These calculated values have been blurred a little, so none is exact

monoclinic HfO$_2$, Ti–H complex (Ti$_\text{Hf}$–H$_\text{i}$); approximate DFT-HSE06; transition level ε(−2/0) measured from the VBM 4.26 eV
ordered Hf$_{0.5}$Zr$_{0.5}$O$_2$ in Pc, substitutional Ta on the Hf site (Ta$_\text{Hf}$), an ordered alloy; approximate DFT-HSE06 (remark: some electrons of Ta_Hf(-3) may be the host's own; some electrons of Ta_Hf(-4) may be the host's own); transition level ε(−4/−3) measured from the VBM 5.66 eV
hexagonal BN in P6$_3$/mmc, In diffusing interstitially, 1+ charge state; approximate DFT-HSE06; migration barrier within the (0 0 1) plane 0.09 eV
alpha-Al$_2$O$_3$, Ca–Ga complex (Ca$_\text{Al}$–Ga$_\text{Al}$); approximate DFT-HSE06; binding energy E$_b$ (positive = bound) for p-type limit, E$_F$ = E$_v$ 0 eV
4H-SiC, Cl–P complex (Cl$_\text{C}$–P$_\text{Si}$); approximate DFT-HSE06; binding energy E$_b$ (positive = bound) for Cl$_\text{C}$ (q = +2) + P$_\text{Si}$ (q = +1) -> (Cl$_\text{C}$–P$_\text{Si}$) (q = +3) -0.07 eV